BaMnP6W4O30 (C2/c) by ML-r2SCAN+U => mh 16.9 m0
Mg(BiF4)2 (C2/c) by ML-r2SCAN+rVV10 => mh 3.23 m0
Mo3Se2S4 (P-6m2) by ML-r2SCAN+rVV10 => mh 1.00 m0
Ag3(TaO4)2 (P1) by ML-r2SCAN meta-GGA => mh 4.1 m0
Mg2ScSb2HO9 (Cmmm) by ML-r2SCAN meta-GGA => mh 2.56 m0
Ag5VS4Cl2 (Amm2) by ML-r2SCAN meta-GGA => mh 0.83 m0
Mg5TeSe4 (I4/m) by ML-r2SCAN+rVV10 => mh 0.77 m0
NdScBr3 (C2/m) by ML-r2SCAN+rVV10 => mh 4.8 m0
K4Sr4PuTaO10 (Pnma) by ML-r2SCAN meta-GGA => mh 48 m0
K2CdBrCl5 (Fmm2) by ML-r2SCAN+rVV10 => mh 2.78 m0
Cs3Ca2Br7 (I4/mmm) by ML-r2SCAN+U+rVV10 => mh 4.9 m0
Fe2ZnTe2Se2 (P-4m2) by ML-r2SCAN+rVV10 => mh 0.75 m0
K2Sc2UTe6 (C2/m) by ML-r2SCAN+rVV10 => mh 3.9 m0
NdDyO5 (C2/c) by ML-r2SCAN meta-GGA => mh 2.08 m0
GdHBrCl (P-3m1) by ML-r2SCAN+rVV10 => mh 1.87 m0
MgCa4Se5 (I-4) by ML-r2SCAN+rVV10 => mh 2.04 m0
KRbTl4V2Cl10 (P-1) by ML-r2SCAN+U+rVV10 => mh 12.3 m0
CaPb(AsO4)2 (P-3) by ML-r2SCAN meta-GGA => mh 3.4 m0
GeN2O7 (P21/c) by an ML model of a calculation of effective masses (r2SCAN on HSE06's structure, without spin-orbit coupling) => mean hole effective mass mh* 10.4 m0
CsYIn2I6 (R3) by ML-r2SCAN+rVV10 => mh 1.48 m0
Be2CON2 (Fmm2) by ML-r2SCAN+rVV10, averaged at 300 K => mean hole effective mass mh* 0.98 m0
NaCr2O4 (P212121) by ML-r2SCAN+U => mh 8.6 m0
AgNi2TeO6 (P1) by ML-r2SCAN+U => mh 4.0 m0
copper antimony diselenide (CuSbSe2) (Pnma) by ML-r2SCAN meta-GGA => mh 1.03 m0
Na2Mg(SO3)2·2H2O (P-1) by ML-r2SCAN meta-GGA => mh 10.4 m0
CaSn3Pb2Se6 (Cm) by ML-r2SCAN+rVV10 => mh 0.159 m0
rhombohedral GaMo4S8 by ML-r2SCAN meta-GGA => mh 6.1 m0
Cr6H18I4Bi2Pb (P21/c) by ML-r2SCAN+rVV10 => mh 7.5 m0
Sr3BiP (Pnma) by ML-r2SCAN+rVV10 => mh 0.99 m0
TeMo3H4O8 (P63) by ML-r2SCAN+U+rVV10 => mh 3.5 m0
MgNiCo5O12 (P1) by ML-r2SCAN+U => mh 5.6 m0
RbTlCaBr6 (P312) by ML-r2SCAN+rVV10 => mh 7.3 m0